Estimates for ideal, clean interfaces

La (111) (Fm-3m) on a Hf3Ge2 (110) (P4/mbm) substrate / estimated r2SCAN+rVV10 / ideal work of separation (W_sep): 3.11 J/m^2
Al (001) bonded to SiC (10−10) (4H structure) / estimated r2SCAN+rVV10 (remark: this method failed its lab check) / separation work: 2.95 J/m^2